Calculated results with some random noise added

formula  symmetry  case  method  remark  result
monoclinic HfO2  P21/c  Sn on Hf's site next to a vacancy of Hf  approximate HSE06  the host may rearrange around Sn_Hf–v_Hf(-1); Sn_Hf–v_Hf can rearrange into a lower defect; the host may rearrange around v_Hf(-1)  association energy (Sn_Hf^0 + V_Hf^-1 → (Sn_Hf-V_Hf)^-1, positive if bound) 0.49 eV
wurtzite GaN  -  Sc_Ga–Ga_i pair  approximate HSE06  the host may rearrange around Sc_Ga–Ga_i(0)  association energy (neutral defects, positive if bound) 0.54 eV
HfZrO4  Pc  Ta_Hf–H_i pair, an ordered alloy  approximate HSE06  -  association energy (neutral defects, positive if bound) 2.03 eV
3C-SiC  -  C_Si–V_Si pair  approximate HSE06  C_Si–v_Si can rearrange into a lower defect; v_Si can rearrange into a lower defect  association energy (neutral defects, positive if bound) 0.85 eV
diamond cubic Si  -  Ga_Si–Pt_Si pair  approximate HSE06  -  association energy (Ga_Si^-1 + Pt_Si^+1 → (Ga_Si-Pt_Si)^0, positive if bound) 0.57 eV
monoclinic Ga2O3  -  Cl_O–F_O pair  approximate HSE06  -  association energy (Fermi level at the host's own trapped hole's level, positive if bound) -0.3 eV
wurtzite ZnO  P63mc  Cu_Zn–Zn_i pair  approximate HSE06  -  association energy (Cu_Zn^0 + Zn_i^+2 + e⁻ → (Cu_Zn-Zn_i)^+1, positive if bound) 2.55 eV
low quartz (SiO2)  -  Zr_Si–Zr_Si pair  approximate HSE06  -  association energy (neutral defects, positive if bound) -0.22 eV
2H-AlN  -  Mg_Al–Zn_Al pair  approximate HSE06  -  association energy (Mg_Al^-1 + Zn_Al^-1 → (Mg_Al-Zn_Al)^-2, positive if bound) -0.33 eV